Machine-learning estimates.

WS2 monolayer/NbSe2 interface by ML-r2SCAN+rVV10 with HSE06 band edges (remark: this method failed a lab check) → electron barrier 1.7 eV
MoS2 monolayer/As(01-12) interface by ML-r2SCAN+rVV10 with HSE06 band edges (remark: this method failed a lab check) → electron barrier 0.4 eV
BiOCl monolayer/TiSe2 interface by ML-r2SCAN+rVV10 with HSE06 band edges (remark: this method failed a lab check) → electron barrier 0.8 eV
arsenene monolayer/Ag(111) interface by ML-r2SCAN+rVV10 with HSE06 band edges (remark: this method failed a lab check) → electron barrier 0.5 eV